(105) BiRb2Te3 surface in Immm | ML-r2SCAN+rVV10 | surface formation energy: 0.28 J/m2
Bi(0001) in contact with YAlO3(001) | ML-r2SCAN+rVV10 (remark: this method failed a lab check) | work of separation (WoS): 0.40 J/m2
LiAlSiAs2 in R3m | ML-r2SCAN meta-GGA | average lattice thermal conductivity κL at 300 K without isotope scattering (Boltzmann transport equation, r2SCAN): 11.9 W/m-K
RuAl(110) on HfSiO4(101) (zircon structure) | ML-r2SCAN+rVV10 with HSE06 band edges | n-type Schottky barrier: 3.52 eV
Tl3(O2)F2 in Immm | ML-r2SCAN meta-GGA | formation energy from the elements: -1.35 eV per atom
1L ZrSe2 in contact with Ta(110) | ML-r2SCAN+rVV10 | unrelaxed W_sep: 2.31 J/m2
C3H3Br2Cu2N3 in P63mc | ML-r2SCANh (remark: without LO-TO splitting) | maximum zone-center phonon frequency (no LO-TO splitting): 3282 cm-1
a-ZnGaSiOx (Zn:Ga:Si = 52:37:11) | ML-r2SCAN+rVV10 (remark: a learned potential made the glass) | density: 4.94 g/cm3
Sc2Pt–6H-SiC(000-1) interface | ML-r2SCAN with HSE06 band edges (remark: this method failed a lab check) | n-type Schottky barrier: 1.00 eV
orthorhombic Sr2Nb2O7(010)/cubic NaCl(110) stack, coincidence cell 2 | ML-r2SCAN+rVV10 with HSE06 band edges | VBM of Sr2Nb2O7 relative to NaCl: -0.06 eV
Nd7AlFe14Ge22 in I4/mmm, (Ge_Fe + Fe_Ge) defect complex, charge: 0 | ML-r2SCAN meta-GGA | energy cost of swapping two nearby atoms: 1.18 eV
a-SnGaInPOx (Sn:Ga:In:P = 35:23:23:19) | ML-r2SCAN with HSE06's shift (remark: a learned potential made the glass; this method failed a lab check) | estimated Eg (Tauc): 3.04 eV
LaNb3Se2S4 in Cc | ML-HSE06 hybrid DFT | ε_inf: 12.3
Zr2Ti3Cu11Pt12 in R3, (0001) surface | ML-r2SCAN meta-GGA | surface formation energy: 1.57 J/m2
LuAl7Te16O44 in P1, at 300 K | ML-r2SCAN meta-GGA | isotopically pure lattice thermal conductivity: 2.27 W/m-K
HfMnP2 in Pmn21 | ML-r2SCAN meta-GGA | plasma frequency: 2.14 eV